Estimates for ideal, clean interfaces

Task: estimate the ML-estimated r²SCAN+rVV10 result for TaON(11-1) grown on KBr(100).
Answer: work of separation W_sep 0.43 J/m2

Task: estimate the ML-estimated r²SCAN+rVV10 result for F-43m CdTe(100) on P-6m2 GaSe(0001).
Answer: work of separation W_sep 0.23 J/m2

Task: estimate the ML-estimated r²SCAN+rVV10 result for Sc3InN(100) grown on AgYTe2(001) (remark: this method failed a lab check: work of separation).
Answer: work of separation W_sep 1.5 J/m2

Q: What does ML-estimated r²SCAN+rVV10 give for BaPd(010) grown on Ag2BaS2(10-11) (remark: this method failed a lab check: work of separation)?
A: The work of separation W_sep is 0.83 J/m2.

Task: estimate the ML-estimated r²SCAN+rVV10 result for Pm-3m BaZrO3(100) on I-42d CdSiAs2(101).
Answer: work of separation W_sep 0.49 J/m2

Q: What does ML-estimated r²SCAN+rVV10 give for Mo5Si3(100) grown on Pr(0001)?
A: The work of separation W_sep is 3.1 J/m2.

Q: What does ML-estimated r²SCAN+rVV10 give for FeNi3(111) grown on CaTi2O4(001)?
A: The work of separation W_sep is 2.46 J/m2.

Q: What does ML-estimated r²SCAN+rVV10 give for Nb5N6(0001) grown on Ti3O(0001)?
A: The work of separation W_sep is 3.31 J/m2.